Estimated by a model fitted to DFT

At the ML-r2SCAN+rVV10 level, CoAl(110) on N-terminated Ti3AlN(001) (remark: this method has passed no lab check, and failed one on pairs that react) shows a work of separation of 3.16 J/m².
According to ML-r2SCAN+rVV10, Pb(001) on Si-terminated La2SiO5(010) (remark: this method failed a lab check: a work of adhesion's change between two substrates) has a work of separation of 0.41 J/m².
According to ML-r2SCAN+rVV10, the CuAu-type NbIr(101)/hexagonal WC(11-20) interface has a work of separation of 5.27 J/m².
According to ML-r2SCAN+rVV10, Pt3Sn(111) on N-terminated ε-TaN-structured TaN(11−21) (remark: this method has passed no lab check, and failed one on pairs that react) has a work of separation of 2.45 J/m².
According to ML-r2SCAN+rVV10, Pt(111) on Al-terminated LiAlO2(101) (remark: this method failed a lab check: a work of adhesion's change between two substrates) has a work of separation of 1.45 J/m².
At the ML-r2SCAN+rVV10 level, the orthorhombic AlGaN2(100) [wurtzite (11-20)]/α-B6O(01-12) interface shows a work of separation of 3.68 J/m².
According to ML-r2SCAN+rVV10, P63/mmc Hf2S(0001) on Fddd TiSi2(111) has a work of separation of 3.78 J/m².
At the ML-r2SCAN+rVV10 level, the rutile-type IrO2(110)/rhombohedral AgInO2(01-12) interface (remark: this method failed a lab check: work of separation) shows a work of separation of 2.32 J/m².
According to ML-r2SCAN+rVV10, the orthorhombic Mo2C(010)/MgCu2-type HfMo2(110) interface has a work of separation of 5.22 J/m².
According to ML-r2SCAN+rVV10, the 3C-Ag(100)/cubic SnTe(100) interface (remark: this method failed a lab check: work of separation) has a work of separation of 1.13 J/m².
At the ML-r2SCAN+rVV10 level, the hexagonal Zr(10-10)/monoclinic NbSe3(001) interface shows a work of separation of 2.99 J/m².
At the ML-r2SCAN+rVV10 level, P4/mmm K2PtCl4(100) on Cmc21 Cs2Se3(110) shows a work of separation of 0.38 J/m².
According to ML-r2SCAN+rVV10, the hexagonal Zn(0001)/trigonal MgAl2C2(0001) interface (remark: this method failed a lab check: work of separation) has a work of separation of 1.2 J/m².
According to ML-r2SCAN+rVV10, Cmcm TaB(111) on P-3m1 MgO2H2(0001) (remark: this method failed a lab check: work of separation) has a work of separation of 0.67 J/m².
At the ML-r2SCAN+rVV10 level, the face-centered cubic Pt(100)/tetragonal AgGaSe2(101) interface (remark: this method failed a lab check: work of separation) shows a work of separation of 2.19 J/m².
At the ML-r2SCAN+rVV10 level, the cubic HfO2(111)/zircon TbVO4(100) interface shows a work of separation of 1.39 J/m².
At the ML-r2SCAN+rVV10 level, the tetragonal Y2BiO2(001)/hexagonal Tm(10-10) interface shows a work of separation of 2.65 J/m².
According to ML-r2SCAN+rVV10, the tetragonal TaAs(001)/tetragonal Nb5Si3(110) interface has a work of separation of 5.3 J/m².
At the ML-r2SCAN+rVV10 level, the TiSi2(021) [Cmcm]/rhombohedral GeSb2Te4(0001) interface (remark: this method failed a lab check: work of separation) shows a work of separation of 0.52 J/m².
According to ML-r2SCAN+rVV10, the hexagonal Re(10-11)/orthorhombic NiGe(001) interface has a work of separation of 3.8 J/m².
At the ML-r2SCAN+rVV10 level, the cubic NaF(100)/cubic GaSb(100) interface shows a work of separation of 0.41 J/m².
At the ML-r2SCAN+rVV10 level, the hexagonal Zr3Al3C5(0001)/face-centered cubic Rh(111) interface shows a work of separation of 4.47 J/m².
According to ML-r2SCAN+rVV10, the orthorhombic WP2(010)/6H SiC(10-10) interface (remark: this method failed a lab check: work of separation) has a work of separation of 3.49 J/m².
According to ML-r2SCAN+rVV10, Fm-3m Pt(100) on I41/amd ScVO4(110) (remark: this method failed a lab check: work of separation) has a work of separation of 1.02 J/m².